Estimates for ideal, clean interfaces

Crystal  Functional  Remark  Result
TiN(100) on a Na$_2$Te(110) substrate  ML-predicted r2SCAN+rVV10  this method failed a lab check: work of separation  work of interfacial separation 0.43 J m-2
Ir(111) on W5Si3(101) (W5Si3 structure)  ML-predicted r2SCAN+rVV10  this method has passed no lab check, and failed one on pairs that react  work of separation (WoS) 5.19 J m-2
LiPb(11$\bar{2}$0) on a LaRh$_2$(110) substrate  ML-predicted r2SCAN+rVV10  -  work of interfacial separation 2 J m-2
TiRu(100) on a Ni$_3$S$_2$(10$\bar{1}$1) substrate  ML-predicted r2SCAN+rVV10  -  work of interfacial separation 3.54 J m-2
CuAu(101) bonded to CuAl2-type Mo$_2$B(101)  ML-predicted r2SCAN+rVV10  this method has passed no lab check, and failed one on pairs that react  work of separation (WoS) 3.41 J m-2
CuAu$_3$(111) on an Ag(111) substrate  ML-predicted r2SCAN+rVV10  -  work of interfacial separation 2.55 J m-2
Pm-3m ThTe(110) on Fm-3m BaF2(111)  ML-predicted r2SCAN+rVV10  this method failed a lab check: work of separation  work of interfacial separation 0.91 J m-2
LiI(110) on a TlSbTe$_2$(01$\bar{1}$2) substrate  ML-predicted r2SCAN+rVV10  -  work of interfacial separation 0.26 J m-2